compound	space group	case	theory	remark	result
Ag₂CrBS₄	Pmn2₁, no. 31	(0 1 0) surface plane, from the bulk band edges	ML-DFT-HSE06	-	IP 5.9 eV
largely disordered LaMg gate electrode on amorphous HfO₂, interfacial oxygen 7 nm⁻²	-	-	ML-DFT-r2SCAN	a learned potential made the glass; this method failed a lab check	WF_eff 3.3 eV
La-Hf-Co compound LaHfCo₁₀	Pmmm, no. 47	-	ML-DFT-r2SCAN	-	bulk modulus B 149 GPa
calcium germanide (CaGe₂)	R3̄m, no. 166	-	ML-DFT-r2SCAN	-	bulk modulus B 57 GPa
non-crystalline Ta₀.₃₄Ti₀.₃₂Si₀.₂₇Sr₀.₀₇O₂.₁	-	-	an ML model of a learned potential	-	specific mass 4.7 g/cm³
CdSe/Cd₀.₆₈₇₅Mg₀.₃₁₂₅Se₀.₉₃₇₅Te₀.₀₆₂₅ heterojunction on a (001) InP substrate	-	-	ML-HSE06 + SOC	this method failed a lab check	valence-band edge of CdSe above that of Cd₀.₆₈₇₅Mg₀.₃₁₂₅Se₀.₉₃₇₅Te₀.₀₆₂₅ 0.1 eV
Ge3SrRu2	P4/mmm	Ge migration by the vacancy mechanism, path: the easiest	ML-r2SCAN on a learned potential's paths	-	migration energy 1.0 eV
a-Cu₀.₇₅Al₀.₁₅Si₀.₁	-	-	ML-DFT-r2SCAN	a learned potential made the glass	per-atom formation energy -0.1 eV/atom
C₈H₁₀CdCl₂N₄	Pc, no. 7	-	ML-r2SCAN+rVV10	-	m_e* 5 m₀
Cs₂La₂Sc₃N₃O₃	P4/mmm, no. 123	-	ML-DFT-r2SCAN	-	E_f -2.2 eV/atom
non-crystalline TiAlSiOxNy (Ti:Al:Si = 46:27:27, O:N = 82:18)	-	-	an ML model of a learned potential	-	specific mass 3.4 g/cm³
titanium tantalum carbide (Ti₂Ta₂C₃)	C2/m, no. 12	-	ML-DFT-r2SCAN	-	Drude plasma frequency calculated with r2SCAN 3.7 eV